These calculated values have been blurred a little, so none is exact

crystal, space group, system, method, remark, result
bixbyite In2O3, -, V_In defect adjacent to a single O vacancy, approximate HSE06, the host may rearrange around v_In–v_O(+2), transition level above valence band (+2/-1) 2.07 eV
bulk 2H-WSe2, -, complex of a single P atom replacing Se and the Ta_W substitutional defect at nearest-neighbour separation, approximate HSE06, -, location of ε(0/-1) above the valence band edge 0.06 eV
wurtzite AlN, P63mc, Li occupying one Al site next to Sc at a site normally held by Al, approximate HSE06, -, ε(+1/0) above the valence band maximum 1.14 eV
alpha-Al2O3, -, "extra, interstitial copper atom", approximate HSE06, the host may rearrange around Cu_i(-1), transition level above valence band (+1/-1) 6.99 eV
monoclinic HfO2, -, complex of Al at a Hf site and a S atom occupying an O site, approximate HSE06, Al_Hf–S_O(+7) has rearranged away from the named sites; the host may rearrange around Al_Hf–S_O(+7); Al_Hf–S_O(+7) may not be converged; the host may rearrange around Al_Hf–S_O(+5); Al_Hf–S_O(+5) may not be converged; a level of Al_Hf–S_O may be missing, +7/+5 thermodynamic level (from VBM) 0.47 eV
"Hf0.5Zr0.5O2 in hafnia's polar orthorhombic form, with Hf and Zr in alternate (001) planes", -, Mg on Hf's site next to W on Hf's site, approximate HSE06, the host may rearrange around Mg_Hf–W_Hf(+3); the host may rearrange around Mg_Hf–W_Hf(+2), "+3/+2 level, VBM-referenced 0.84 eV"
zinc-blende InP, F-43m, P vacancy paired with the Sn_In substitutional defect at nearest-neighbour distance, approximate HSE06, at or just beyond a band edge in HSE06, transition level for 0/-1 relative to the VBM 1.36 eV
4H-SiC, P63mc, Cl on C's site next to Ti on Si's site, approximate HSE06, -, transition level above valence band (+3/+2) 1.75 eV
zinc-blende GaAs, -, nearest-neighbour pair of Be substituting for Ga and a single Ga vacancy, approximate HSE06, Be_Ga–v_Ga can rearrange into a lower defect, energy of the -3/-4 transition above the valence band top 1.04 eV
rutile SnO2, P42/mnm, Ca on Sn's site, approximate HSE06, -, location of ε(0/-1) above the valence band edge 1.04 eV
α-quartz SiO2, -, nearest-neighbour configuration of an interstitial Cu atom and one N atom in place of a host O atom, approximate HSE06, -, transition level above valence band (+2/+1) 1.04 eV
beta-Ga2O3, C2/m, S_O-Ga_i complex, approximate HSE06, S_O–Ga_i(+3) may not be converged, (+3/+1) level measured from the valence band maximum 3.65 eV
BN, F-43m, N vacancy, approximate HSE06, v_N(-3) can rearrange into a lower defect; v_N(-3) has rearranged away from the named sites; v_N can rearrange into a lower defect; at or just beyond a band edge in HSE06, location of ε(-1/-3) above the valence band edge 5.47 eV
wurtzite GaN, -, single Zn atom replacing Ga adjacent to the Fe_Ga substitutional defect, approximate HSE06, -, energy of the 0/-1 transition above the valence band top 0.56 eV
"SiGe, ordered as zinc blende (the real alloy is random)", -, P_Si-V_Si complex, approximate HSE06, P_Si–v_Si(-1) can rearrange into a lower defect; P_Si–v_Si can rearrange into a lower defect, location of ε(0/-1) above the valence band edge 0.55 eV
tetragonal SrTiO3, -, complex of F at a site normally held by O and a single Al atom replacing Ti at nearest-neighbour separation, approximate HSE06, "sensitive to the host's soft mode; the perfect host can distort, which the reference lacks", ε(+1/0) referenced to the valence band edge 1.04 eV
diamond cubic Si, Fd-3m, complex of phosphorus replacing a silicon atom and phosphorus in place of one silicon atom, approximate HSE06, -, transition level above valence band (+2/+1) 0.61 eV
cubic ZnTe, -, Al in place of one Zn atom paired with substitutional Cl on the Te sublattice, approximate HSE06, the host may rearrange around Al_Zn–Cl_Te(0); Al_Zn–Cl_Te can rearrange into a lower defect, transition level above valence band (+2/0) 1.04 eV
anatase TiO2, I41/amd, Y on the Ti sublattice adjacent to N on the O sublattice, approximate HSE06, -, transition level above valence band (+1/-2) 2.5 eV
2H-WS2, -, Re on W's site next to a vacancy of S, approximate HSE06, -, transition level above valence band (+1/0) 0.02 eV
germanium, -, P_Ge-S_Ge complex, approximate HSE06, at or just beyond a band edge in HSE06, (+1/-1) level measured from the valence band maximum 0.76 eV
quartz-type GeO2, -, nitrogen at an oxygen site beside aluminum at a germanium site, approximate HSE06, -, (-1/-2) level measured from the valence band maximum 4.29 eV
MgO, Fm-3m, nearest-neighbour pair of the Na-on-Mg substitution and Li at a site normally held by Mg, approximate HSE06, -, transition level above valence band (0/-1) 0.34 eV
rhombohedral LaAlO3, -, nearest-neighbor pair of a V_Al vacancy and F at an O site, approximate HSE06, the host may rearrange around F_O–v_Al(+1), location of ε(+1/-2) above the valence band edge 1.35 eV
monoclinic ZrO2, -, Hf atom occupying a Zr site paired with Y at a Zr site, approximate HSE06, -, ε(+1/0) referenced to the valence band edge 0.34 eV
InGaZnO4, P2/m, "first-neighbour pair formed by one Hf atom in place of a host In atom and a vacancy on the In sublattice, an ordered alloy", approximate HSE06, the host may rearrange around Hf_In–v_In(+1); Hf_In–v_In can rearrange into a lower defect, "+1/-1 level, VBM-referenced 1.16 eV"
diamond, -, Si in place of one C atom beside Be replacing a C atom, approximate HSE06, -, (0/-1) level measured from the valence band maximum 3.97 eV
alpha-CaF2, -, substitutional sodium on the calcium sublattice paired with substitutional sodium on the calcium sublattice, approximate HSE06, -, E(+1/0) − E_VBM 0.66 eV
zinc-blende GaP, -, nitrogen in place of one phosphorus atom paired with a V_P vacancy, approximate HSE06, N_P–v_P can rearrange into a lower defect, +3/+1 charge-state transition energy above the VBM -0.34 eV
hexagonal La2O3, -, vacant O site paired with a single Sr atom replacing La at nearest-neighbour distance, approximate HSE06, -, energy of the -1/-3 transition above the valence band top 4.95 eV
Si2N2O, Cmc21, Al on Si's site next to P on Si's site, approximate HSE06, -, thermodynamic charge transition level (+1/0) from the valence band -0.19 eV